Approximate values from a learned model (not calculations)

Calculations on CuAl2Nb18Y12Si3 (P2_1/m) with ML-r2SCAN yield a predicted band gap of 0.00 eV. Calculations on SnAg2Ca2 (P4/mbm) with ML-r2SCAN yield a bulk modulus of 49.0 GPa. Calculations on the (11-1) surface of Ca2Co(PO4)2 (P21/c) (from the bulk band edges) with ML-r2SCAN+U yield an ionization energy of 6.28 eV. Calculations on AuYOS (Cmme) with ML-GW (G0W0 from r2SCAN) yield a predicted band gap of 2.09 eV. Calculations on amorphous Al52La34Nb14 oxide with ML-r2SCAN+rVV10 (remark: a learned potential made the glass) yield a density of 4.70 g/cm³. With ML-PBEsol, we obtain for the (10-12) Ta12Mg3As3Se28 surface (P-3m1) a work function of 5.01 eV. Calculations on ScBi2Li3S6 (C2/m) with ML-r2SCAN yield an electronic permittivity by r2SCAN of 8.02. With ML-r2SCAN+rVV10, we obtain for XeIF7(112) on hexagonal MoTe2(0001) (remark: this method failed a lab check) a work of separation of 0.20 J/m². Calculations on SrLaCeWO6 (P21/m) with ML-r2SCAN+U yield an energy of formation of -3.21 eV/atom. Calculations on SrP2N4 (Ama2) with ML-r2SCAN yield a mean lattice thermal conductivity with one isotope of each element at 300 K by the Boltzmann equation in r2SCAN of 10.9 W/(m K). With ML-r2SCAN+rVV10, we obtain for the (107) Zr2Sr3O7 surface (I4/mmm) an ionization energy of 4.76 eV. Calculations on a RuAl2(101)/Cu2O(111) heterostructure with ML-r2SCAN+rVV10 with HSE06 band edges yield a valence offset (film less substrate) of 1.46 eV. With ML-r2SCAN+rVV10 with HSE06 band edges, we obtain for monolayer HfS2 on Cu3Au(111) (remark: this method failed a lab check) an electron barrier of 0.27 eV. With ML-r2SCAN, we obtain for PdSi on 6H-SiC(0001) an interface energy of 1.59 J/m². Calculations on a-WO3–Al2O3–GeO2 (76.1 mol% WO3, 8.7 mol% Al2O3, 15.2 mol% GeO2) with ML-r2SCAN+rVV10 (remark: a learned potential made the glass) yield a density of 4.93 g/cm³. Calculations on a CuInSe2(101)/SiC(110) [F-43m] heterostructure with ML-r2SCAN+rVV10 with HSE06 band edges yield a valence offset (film less substrate) of 1.00 eV. With ML-HSE06 + spin-orbit coupling, we obtain for an InxGa1−xAs (x = 0.5625)/AlAs1−xSbx (x = 0.25) heterostructure on a (110) GaAs substrate (remark: this method failed a lab check) an electron barrier from the first layer into the second of 0.30 eV. Calculations on CdLi2Cl4 (Imma) with ML-r2SCAN yield a mean electron mass of 0.52 m_e. With ML-HSE06, we obtain for KNaIn2C8N8 (P4/nmm) a predicted band gap of 5.30 eV. Calculations on Mn2Ce2C3 (C2/m) with ML-r2SCAN yield a plasma frequency of 1.63 eV. Calculations on LaMoO4 (Cmcm) with ML-HSE06 yield a predicted band gap of 1.58 eV. With ML-r2SCAN, we obtain for RbLaHoP2WO12 (P1) a mean linear thermal expansion at 300 K of 8.4 ppm/K. Calculations on the (001) surface of SrZn2Si2 (P21/m) with ML-r2SCAN yield a surface energy of 0.91 J/m2. With ML-r2SCAN+rVV10, we obtain for amorphous Sb22Ge8Te52Se18 (remark: a learned potential made the glass) a Young's modulus of 19.7 GPa.